Surrogate-model predictions

Calculations on a complex of a Li interstitial and an O atom at an interstitial site in o-HfO2 (space group Pca21) with estimated HSE06 yield a fixed-charge binding energy for Li_i(+1) + O_i(+1) → Li_i–O_i(+2) of -0.02 eV.